Machine-learning estimates (not simulated directly)

Task: estimate the ML-r2SCAN+rVV10 with HSE06 band edges result for B_As in InAsS4 (I-4, no. 82) (in the growth limit that most favours this defect) (remark: further charges may be stable).
Answer: formation energy with the Fermi level at midgap 1.54 eV

Task: estimate the ML-r2SCAN+rVV10 with HSE06 band edges result for H_i in Sb2AsS2 (C2/m, no. 12) (in the growth limit that most favours this defect) (remark: further charges may be stable).
Answer: formation energy with the Fermi level at midgap 1.26 eV

Q: What does ML-r2SCAN with HSE06 band edges give for V_Ag in Ag2Cd7S8 (P-4m2, no. 115) (in the growth limit that most favours this defect) (remark: further charges may be stable)?
A: The formation energy with the Fermi level at midgap is 0.57 eV.

Task: estimate the ML-r2SCAN with HSE06 band edges result for Ru_Mg in spinel Mg2GeO4 (in the growth limit that most favours this defect) (remark: further charges may be stable).
Answer: formation energy with the Fermi level at midgap 1.27 eV

Task: estimate the ML-r2SCAN with HSE06 band edges result for interstitial Mo in Sc2MoO6 (P42/mnm) (in the growth that favours it most) (remark: further charges may be stable).
Answer: formation energy with the Fermi level at midgap -1.54 eV

Q: What does ML-r2SCAN+rVV10 with HSE06 band edges give for Mg_La in SrLaAsSe (R3m, no. 160) (in the growth limit that most favours this defect) (remark: further charges may be stable)?
A: The formation energy with the Fermi level at midgap is 1.19 eV.

Q: What does an ML model of the study of a defect (r2SCAN+rVV10, against HSE06's band edges) give for H_i in PbBr2 (P-3m1, no. 164) (remark: further charges may be stable)?
A: The ΔHf of the defect at EF = E_VBM + Eg/2 in its most favorable growth limit is 1.77 eV.

Task: estimate the ML-r2SCAN+rVV10 with HSE06 band edges result for V_Te in In2Te3 (P61, no. 169) (in the growth limit that most favours this defect) (remark: further charges may be stable).
Answer: formation energy with the Fermi level at midgap 1.19 eV

Q: What does ML-r2SCAN with HSE06 band edges give for interstitial La in LaNbS4 (P2/c) (in the growth that favours it most) (remark: further charges may be stable)?
A: The formation energy with the Fermi level at midgap is 2.48 eV.

Task: estimate the ML-r2SCAN+rVV10 with HSE06 band edges result for V_Sb in BiSb3Se6 (P21/m, no. 11) (in the growth limit that most favours this defect) (remark: further charges may be stable).
Answer: formation energy with the Fermi level at midgap 0.31 eV

Q: What does ML-r2SCAN with HSE06 band edges give for Sm on Tb's site in Cs3Tb(PO4)2 (P21) (in the growth that favours it most) (remark: further charges may be stable)?
A: The formation energy with the Fermi level at midgap is -0.11 eV.

Task: estimate the ML-r2SCAN with HSE06 band edges result for Ir on Sn's site in Ba3Sn2 (P43212) (in the growth that favours it most) (remark: further charges may be stable).
Answer: formation energy with the Fermi level at midgap 2.01 eV

Task: estimate the ML-r2SCAN+rVV10 with HSE06 band edges result for Nd on Zn's site in AgZnInSe3 (Cm) (in the growth that favours it most) (remark: further charges may be stable).
Answer: formation energy with the Fermi level at midgap 1.54 eV

Task: estimate the ML-r2SCAN+rVV10 with HSE06 band edges result for Sb_i in SbCsO3 (P21/c, no. 14) (in the growth limit that most favours this defect) (remark: further charges may be stable).
Answer: formation energy with the Fermi level at midgap 1.64 eV

Q: What does ML-r2SCAN with HSE06 band edges give for Bi on K's site in K3(CO3)F (R-3c) (in the growth that favours it most) (remark: further charges may be stable)?
A: The formation energy with the Fermi level at midgap is 2.08 eV.

Q: What does ML-r2SCAN with HSE06 band edges give for Ni_Y in Y2TiO5 (Pnma, no. 62) (in the growth limit that most favours this defect) (remark: further charges may be stable)?
A: The formation energy with the Fermi level at midgap is 1.55 eV.

Task: estimate the ML model of the study of a defect (r2SCAN+rVV10, against HSE06's band edges) result for H_i in Bi3SbS6 (P21/m, no. 11) (remark: further charges may be stable).
Answer: ΔHf of the defect at EF = E_VBM + Eg/2 in its most favorable growth limit 0.53 eV

Q: What does an ML model of the study of a defect (r2SCAN, against HSE06's band edges) give for Pr_Er in Ra2ErFeO6 (C2/m, no. 12) (remark: further charges may be stable)?
A: The ΔHf of the defect at EF = E_VBM + Eg/2 in its most favorable growth limit is 0.45 eV.

Q: What does ML-r2SCAN+rVV10 with HSE06 band edges give for C_As in Sr3Si2As4 (C2/c, no. 15) (in the growth limit that most favours this defect) (remark: further charges may be stable)?
A: The formation energy with the Fermi level at midgap is 2.69 eV.

Q: What does ML-r2SCAN with HSE06 band edges give for V_Zn in ZnO (Fm-3m, no. 225) (in the growth limit that most favours this defect) (remark: further charges may be stable)?
A: The formation energy with the Fermi level at midgap is 1.68 eV.

Task: estimate the ML-r2SCAN+rVV10 with HSE06 band edges result for Sb on P's site in In7AlP8 (F-43m) (in the growth that favours it most) (remark: further charges may be stable).
Answer: formation energy with the Fermi level at midgap 0.26 eV

Q: What does ML-r2SCAN with HSE06 band edges give for Sr_i in Sr2PoF2 (I4/mmm, no. 139) (in the growth limit that most favours this defect) (remark: further charges may be stable)?
A: The formation energy with the Fermi level at midgap is 4.16 eV.

Task: estimate the ML-r2SCAN+rVV10 with HSE06 band edges result for Al_i in Lu4Al2Zn4Hg2Se15 (P-3m1, no. 164) (in the growth limit that most favours this defect) (remark: further charges may be stable).
Answer: formation energy with the Fermi level at midgap 1.26 eV

Task: estimate the ML-r2SCAN with HSE06 band edges result for P vacancy in K4Sr7In2SnP10 (P-1) (in the growth that favours it most) (remark: further charges may be stable).
Answer: formation energy with the Fermi level at midgap 0.92 eV